Fm-3m TaN(100) on I41/a SrMoO4(001) by ML-r2SCAN+rVV10 with HSE06 band edges (remark: this method failed a lab check) -> electron barrier 0.49 eV
Zn2GeS4 in I-42m, (0 0 1) face, from the bulk band edges by ML-HSE -> ionization potential 6.58 eV
PbTi0.25Zr0.75O3–SrGe0.25Zr0.75O3 heterointerface grown on KTaO3(001) by an ML model of a dielectric-dependent hybrid+SOC (remark: this method failed a lab check) -> electron barrier from the first layer into the second 1.67 eV
Sc2TaN3 in P63/mmc by ML-r²SCAN -> plasma frequency 1.35 eV